| formula | space group | system | method | E_f (close antisite pair) [eV] |
|---|---|---|---|---|
| O16Th7Ti | P1 | Th_Ti + Ti_Th antisite pair, charge: 0 | ML-DFT (r2SCAN) | 0.66 |